Machine-learning estimates, not calculations

crystal & symmetry & case & method & remark & result \\
\hline
zinc-blende InP & - & mobile interstitial S carrying total charge -2 & ML-estimated HSE06 & - & migration barrier 1.17 eV \\
baddeleyite-type HfO2 & - & first-neighbour pair formed by the F interstitial and one Si atom in place of a host O atom & ML-predicted HSE06 & shallow levels aren't counted & position of the +3/+1 level above the VBM 2.82 eV \\
α-Al2O3 & - & F_O-P_Al pair & surrogate HSE06 & - & defect-pair binding energy for F_O(+1) + P_Al(+2) → F_O–P_Al(+3) -0.78 eV \\
bixbyite In2O3 & - & Zn at a site normally held by In with the S_O substitutional defect as its nearest neighbour & ML-predicted HSE06 & shallow levels aren't counted & transition level above valence band (+3/+1) 1.42 eV \\
In0.5Ga0.5As, with In and Ga in alternate (001) planes (the real alloy is mostly random) & - & interstitial Li atoms in the +1 charge state & estimated r2SCAN & - & kinetic barrier to long-range diffusion 0.47 eV \\
monoclinic ZrO2 & P21/c & Ti_Zr substitutional defect next to a single N interstitial & ML-estimated HSE06 & - & neutral complex dissociation energy 0.35 eV \\
β-Si3N4 & - & single K atom replacing Si with Be occupying one Si site as its nearest neighbour & ML-HSE06 & - & fixed-charge binding energy (q = 0) 2.39 eV \\
wurtzite BeO & - & Nb on Be's site next to a vacancy of O & ML-estimated HSE06 & shallow levels aren't counted & ε(-1/-2) − E_V 7.71 eV \\
wurtzite AlN & - & N_i defect and the Zn_Al substitutional defect on neighbouring sites & ML-predicted HSE06 & - & Fermi-level-dependent binding energy at mid-gap 0.42 eV \\
beta-Ga2O3 & C2/m & complex of Al replacing a Ga atom and substitutional Mo on the Ga sublattice & ML-estimated HSE06 & - & neutral binding energy -0.01 eV \\
4H-SiC & - & Ni interstitial carrying total charge +2 & ML-r2SCAN & - & hopping barrier for long-range diffusion 2.27 eV \\
germanium & - & bismuth replacing a germanium atom next to nitrogen substituting for germanium & ML-predicted HSE06 & - & binding energy of the pair in charge state 0 1.32 eV \\
InGaZnO4 & P2/m & Ba_Zn-Zn_Ga complex, an ordered alloy & ML-estimated HSE06 & shallow levels aren't counted & E(0/-1) − E_VBM 0.93 eV \\
diamond cubic Si & Fd-3m & Cu_i interstitial next to interstitial O & estimated HSE06 & - & association energy for Cu_i(+1) + O_i(0) → Cu_i–O_i(+1) 0.28 eV \\
ZrSiO4 & - & Cl on the O site paired with a O vacancy, q = +1, zircon-type & surrogate r2SCAN & - & activation energy for migration 4.15 eV \\
ceria (CeO2) & - & substitutional arsenic on the cerium sublattice next to substitutional tantalum on the cerium sublattice & estimated HSE06 & - & defect-pair binding energy for As_Ce(-3) + Ta_Ce(0) → As_Ce–Ta_Ce(-3) 0.54 eV \\
zinc-blende SiGe & F-43m & nearest-neighbor pair of F at a Si site and C at a Si site, an ordered alloy & surrogate HSE06 & - & reaction energy gain for C_Si(0) + F_Si(0) → C_Si–F_Si(0) 0.47 eV \\
Hf0.5Zr0.5O2 in hafnia's polar orthorhombic form, with Hf and Zr in alternate (001) planes & - & Sr on the Hf sublattice as a nearest neighbour of the Li-on-Zr substitution & ML-estimated HSE06 & - & complex binding energy, Li_Zr(0) + Sr_Hf(+1) → Li_Zr–Sr_Hf(+1) 1.68 eV \\
wurtzite GaN & P63mc & Y on Ga's site next to interstitial F & surrogate HSE06 & - & fixed-charge binding energy for Y_Ga(0) + F_i(-1) → Y_Ga–F_i(-1) 0.76 eV \\
rutile TiO2 & - & substitutional Li on the Ti site adjacent to substitutional Al on the Ti site & ML-estimated HSE06 & - & pair binding energy for a Fermi level at mid-gap -0.14 eV \\
h-BN & - & Fe_B-V_B pair & ML-predicted HSE06 & - & complex binding energy, Fe_B(-1) + v_B(-1) → Fe_B–v_B(-2) 1.87 eV \\
cubic ZnTe & - & Ge on the Zn site paired with Re replacing a Zn atom & ML-estimated HSE06 & - & reaction energy gain for Ge_Zn(0) + Re_Zn(-1) → Ge_Zn–Re_Zn(-1) 0.16 eV \\
bixbyite Sc2O3 & - & complex of Sn on the Sc site and Zn on the Sc site & estimated HSE06 & - & complex binding energy with E_F at mid-gap 0.4 eV \\
2H-MoS2 & P63/mmc & Te_S substitution paired with a Ti_Mo substitution & surrogate HSE06 & shallow levels aren't counted & transition level above valence band (-1/-2) 0.72 eV \\